Compound, Method, Interface energy [J m⁻²]
YAs/BP(001) metal-semiconductor junction, ML-r2SCAN, 1.29
PdAs2/Ga2AsP(110) metal-semiconductor junction, ML-r2SCAN, 0.98